Machine-learning estimates, not calculations

Task: estimate the surrogate r²SCAN+rVV10 result for cubic LaH₂(110) grown on orthorhombic SrSnO₃(001) (remark: this method failed a lab check: work of separation).
Answer: work of separation 2.36 J/m²

Task: estimate the surrogate r²SCAN+rVV10 result for P4/nmm InBi(001) on Fm-3m YSb(100).
Answer: work of separation 0.49 J/m²

Task: estimate the surrogate r²SCAN+rVV10 result for CsCl-type HoHg(111) grown on hexagonal WC(101̄1).
Answer: work of separation 3.12 J/m²

Task: estimate the surrogate r²SCAN+rVV10 result for orthorhombic Ca₃AsN(100) grown on cubic Li₃Sb(110).
Answer: work of separation 0.98 J/m²

Q: What does surrogate r²SCAN+rVV10 give for fcc Pt(111) grown on cubic ThN(100)?
A: The work of separation is 4.02 J/m².

Q: What does surrogate r²SCAN+rVV10 give for orthorhombic RuB₂(001) grown on rock-salt NaI(100) (remark: this method failed a lab check: work of separation)?
A: The work of separation is 1.12 J/m².

Q: What does surrogate r²SCAN+rVV10 give for fcc Al(111) grown on hexagonal YCu₅(101̄0)?
A: The work of separation is 2.44 J/m².

Task: estimate the surrogate r²SCAN+rVV10 result for cubic ZrRu(110) grown on perovskite KMgH₃(110) (remark: this method failed a lab check: work of separation).
Answer: work of separation 1.95 J/m²

Task: estimate the surrogate r²SCAN+rVV10 result for trigonal ZrS₂(0001) grown on tetragonal Ba₂ZnN₂(101).
Answer: work of separation 0.7 J/m²

Q: What does surrogate r²SCAN+rVV10 give for Fd-3m LuRh2(111) on Fd-3m LaNi2(111)?
A: The work of separation is 3.86 J/m².

Q: What does surrogate r²SCAN+rVV10 give for monoclinic TiO(201̄) grown on monoclinic ZnV₂O₆(101̄) (remark: this method failed a lab check: work of separation)?
A: The work of separation is 2.56 J/m².

Q: What does surrogate r²SCAN+rVV10 give for orthorhombic V₂B₃(010) grown on hexagonal YGa₂(101̄1)?
A: The work of separation is 3.14 J/m².

Task: estimate the surrogate r²SCAN+rVV10 result for orthorhombic PtSi(100) grown on β-YSF(0001) (remark: this method failed a lab check: work of separation).
Answer: work of separation 0.8 J/m²

Q: What does surrogate r²SCAN+rVV10 give for tetragonal Nb₅Te₄(100) grown on cubic PbSe(110) (remark: this method failed a lab check: work of separation)?
A: The work of separation is 0.33 J/m².

Q: What does surrogate r²SCAN+rVV10 give for fcc Cu(100) grown on monoclinic BiVO₄(111̄) (remark: this method failed a lab check: work of separation)?
A: The work of separation is 0.99 J/m².

Task: estimate the surrogate r²SCAN+rVV10 result for CuPd(110)/LaAlO₃(112̄0) (rhombohedral perovskite type) (remark: this method failed a lab check: a work of adhesion's change between two substrates).
Answer: work of separation 1.41 J/m²

Q: What does surrogate r²SCAN+rVV10 give for A15 Nb₃Au(100) grown on hcp Lu(0001)?
A: The work of separation is 3.52 J/m².

Q: What does surrogate r²SCAN+rVV10 give for MAX-phase V₂GaC(0001) grown on cubic HoTl(111)?
A: The work of separation is 2.96 J/m².

Q: What does surrogate r²SCAN+rVV10 give for Fm-3m Co2FeAl(100) on P6/mmm YSi2(10-10)?
A: The work of separation is 5.13 J/m².

Task: estimate the surrogate r²SCAN+rVV10 result for tetragonal Ti₅Te₄(110) grown on antifluorite Li₂O(111) (remark: this method failed a lab check: work of separation).
Answer: work of separation 0.29 J/m²

Q: What does surrogate r²SCAN+rVV10 give for tetragonal TiAl₃(001) grown on orthorhombic Bi₂S₃(100) (remark: this method failed a lab check: work of separation)?
A: The work of separation is 1.85 J/m².

Task: estimate the surrogate r²SCAN+rVV10 result for P63/mmc MnAs(10-10) on I4/mcm Mo2B(101).
Answer: work of separation 2.9 J/m²

Q: What does surrogate r²SCAN+rVV10 give for cubic NiAl(110) grown on rhombohedral Bi₂Se₃(0001) (remark: this method failed a lab check: work of separation)?
A: The work of separation is 0.72 J/m².

Q: What does surrogate r²SCAN+rVV10 give for SnSe(010) [Cmcm] grown on α-ThSiO₄(110)?
A: The work of separation is 0.42 J/m².

Task: estimate the surrogate r²SCAN+rVV10 result for hexagonal Tm(0001) grown on hexagonal PdTe(0001).
Answer: work of separation 3.62 J/m²

Task: estimate the surrogate r²SCAN+rVV10 result for cubic LaRu₂(100) grown on orthorhombic MgGeN₂(010) (remark: this method failed a lab check: work of separation).
Answer: work of separation 2.79 J/m²

Task: estimate the surrogate r²SCAN+rVV10 result for tetragonal BaNb₄O₆(001) grown on orthorhombic SrZrO₃(010) (remark: this method failed a lab check: work of separation).
Answer: work of separation 2.52 J/m²

Task: estimate the surrogate r²SCAN+rVV10 result for Im-3m Nb(110) on Fm-3m Ir2P(110).
Answer: work of separation 4.98 J/m²

Task: estimate the surrogate r²SCAN+rVV10 result for rock-salt TbTe(100) grown on hexagonal TaS₂(0001).
Answer: work of separation 1.34 J/m²

Task: estimate the surrogate r²SCAN+rVV10 result for bcc Cs(100) grown on orthorhombic AlO₂H(100) (remark: this method failed a lab check: work of separation).
Answer: work of separation 0.39 J/m²

Q: What does surrogate r²SCAN+rVV10 give for monoclinic AlGa₃N₄(010) [wurtzite (11-20)] grown on tetragonal AgTcO₄(001)?
A: The work of separation is 1.68 J/m².

Q: What does surrogate r²SCAN+rVV10 give for orthorhombic ThS₂(100) grown on cubic PbS(110)?
A: The work of separation is 0.41 J/m².